Provenance: each value below was estimated by a machine-learned model emulating the named method, and none was calculated or measured. Some random noise has been added.

Property: E$_{bind}$ for neutral pair from neutral constituents (energy released on pairing); system: a pair made of a lanthanum substitutional on zinc and an interstitial hydrogen atom in InGaZnO$_4$ (IGZO) (#10, atomically ordered alloy); surrogate hybrid DFT (HSE06) value: 0.45 eV.
Modelling interstitial Hf next to interstitial Zn in rutile TiO2 (P42/mnm) with surrogate hybrid DFT (HSE06), one finds that the binding energy E_b (energy released on pairing) for neutral defects is about -0.69 eV.
Here the binding energy E_b for neutral defects (positive = bound) for the (Br_O–Sc_i) defect complex in cubic indium sesquioxide is given by surrogate hybrid DFT (HSE06) as -1.9 eV.
Entry for interstitial Cu next to interstitial F in zinc-blende ZnS (F-43m): surrogate hybrid DFT (HSE06) complex binding energy (positive if bound) for neutral defects = about 3.01 eV.
For the nearest-neighbour configuration of a single Ti adatom and substitutional Mo on the W site in ML WSe<sub>2</sub>, the association energy (energy released on pairing, with all species neutral) expected from surrogate hybrid DFT (HSE06) is 1.5 eV.
This section concerns a vacant oxygen site complexed with cadmium replacing lanthanum in rhombohedral lanthanum aluminate (R-3c), whose E_bind for neutral defects (> 0 is attractive) in surrogate hybrid DFT (HSE06) is 4.31 eV.
In this work, the binding energy (positive means attraction) for neutral pair from neutral constituents for a vacancy of S next to interstitial Pt in zinc-blende ZnS (F-43m) at the surrogate hybrid DFT (HSE06) level is about 3.98 eV.
Surrogate hybrid DFT (HSE06) predicts the pairing energy for neutral defects (positive means attraction) for the H_{N}–Tiᵢ pair in BN (No. 216) to be about 5.90 eV.
Surrogate hybrid DFT (HSE06) | interstitial F next to interstitial Pd in CuAu-I ordered InGaAs2 (P-4m2, an ordered alloy) | binding energy of the complex (positive if bound) for neutral defects | 0.43 eV
